These calculated values have been blurred a little, so none is exact

| Compound | Space group | Case | Theory | Remark | Result |
|---|---|---|---|---|---|
| CuAu-I ordered In0.5Ga0.5As | - | complex formed by a Si substitutional on In and a Sn substitutional on In (Si_{In}–Sn_{In}), atomically ordered alloy | approximate HSE06 | - | binding energy Eb (positive means attraction) for Si_{In}^{+} + Sn_{In}^{+} → (Si_{In}–Sn_{In})^{2+} -0.05 eV |
| 4H-SiC | - | vacancy-mediated Sb diffusion on the Si sublattice, -2 charge state, unpaired electrons: 1 | approximate HSE06 | - | Em (along [1 2 0] and possibly other directions) 2.78 eV |
| ordered Hf0.5Zr0.5O2 | Pc | complex formed by a Ga substitutional on Hf and a Ta substitutional on Hf (Ga_{Hf}–Ta_{Hf}), atomically ordered alloy | approximate HSE06 | - | transition level ε(+/0) measured down from the CBM 4.86 eV |
| zinc-blende ZnS | F-43m | sulfur divacancy (V_{S}–V_{S}) | approximate HSE06 | - | binding energy Eb (positive means attraction) for V_{S}^{-} + V_{S}^{-} → (V_{S}–V_{S})^{2-} 0.47 eV |
| 2H-MoS2 | P63/mmc | complex formed by a Nb substitutional on Mo and a P substitutional on S (Nb_{Mo}–P_{S}) | approximate HSE06 | - | binding energy Eb (positive means attraction) for Nb_{Mo}^{-} + P_{S}^{-} → (Nb_{Mo}–P_{S})^{2-} -0.53 eV |
| beta-Si3N4 | - | complex formed by a P substitutional on Si and a P substitutional on Si (P_{Si}–P_{Si}) | approximate HSE06 | P_Si–P_Si(-6) may not be converged; some electrons of P_Si–P_Si(-6) may be the host's own; some electrons of P_Si(-3) may be the host's own | binding energy Eb (positive means attraction) for P_{Si}^{3-} + P_{Si}^{3-} → (P_{Si}–P_{Si})^{6-} -1.62 eV |
| monoclinic HfO2 | P21/c | In on Hf's site next to Sc on Hf's site | approximate HSE06 | - | binding energy Eb (positive means attraction) for In_{Hf}^{-} + Sc_{Hf}^{-} → (In_{Hf}–Sc_{Hf})^{2-} -0.36 eV |
| monoclinic ZrO2 | - | complex formed by a Ge substitutional on Zr and a Hf substitutional on Zr (Ge_{Zr}–Hf_{Zr}) | approximate HSE06 | - | transition level ε(0/2−) measured from the VBM 3.93 eV |
| MgO | Fm-3m | complex formed by a B substitutional on Mg and a Na substitutional on Mg (B_{Mg}–Na_{Mg}) | approximate HSE06 | - | binding energy Eb (positive means attraction) for B_{Mg}^{+} + Na_{Mg}^{0} → (B_{Mg}–Na_{Mg})^{+} 0.68 eV |
| rutile GeO2 | - | complex formed by a vacancy on the O sublattice and the H interstitial (V_{O}–H_{i}) | approximate HSE06 | the atom fills the vacancy | transition level ε(3+/+) measured from the VBM 1.3 eV |
| rhombohedral YOF | - | Ta interstitial migration, +2 charge state, unpaired electrons: 1 | approximate r²SCAN | In r2SCAN the search met a form with two or more host atoms on other elements' sites, 2.2 eV under the path's top | barrier to migration along the (0 0 1) plane 3.61 eV |
| zinc-blende SiGe | F-43m | P on Si's site next to a vacancy of Si, an ordered alloy | approximate HSE06 | P_Si–v_Si(-1) can rearrange into a lower defect; P_Si–v_Si can rearrange into a lower defect | transition level ε(0/−) measured from the VBM 0.29 eV |
| anatase TiO2 | - | Ni interstitial migration, +2 charge state, unpaired electrons: 2 | approximate HSE06 | - | barrier to long-range migration in three dimensions 1.03 eV |
| HfSiO4 | I41/amd | complex formed by an Al substitutional on Si and a F substitutional on O (Al_{Si}–F_{O}) | approximate HSE06 | Al_Si–F_O(-2) has rearranged away from the named sites; the host may rearrange around Al_Si–F_O(-2); the host may rearrange around F_O(-1) | binding energy Eb (positive means attraction) for Al_{Si}^{-} + F_{O}^{-} → (Al_{Si}–F_{O})^{2-} -0.63 eV |
| sapphire (Al2O3) | - | complex formed by a C substitutional on Al and a Ca substitutional on Al (C_{Al}–Ca_{Al}) | approximate HSE06 | - | transition level ε(0/−) measured from the VBM 5.36 eV |
| BN | F-43m | complex formed by a C substitutional on N and a Si substitutional on B (C_{N}–Si_{B}) | approximate HSE06 | - | transition level ε(+/0) measured from the VBM -0.26 eV |